Rb2Sn(PO4)2 (P-3, trigonal) | ML-r2SCAN shifted to the HSE06 gap | optical birefringence at 589 nm: 0.009
Ag2ZrGeS4 (Pmn21) | ML-DFT (r2SCAN) | Fröhlich α (electrons): 1.4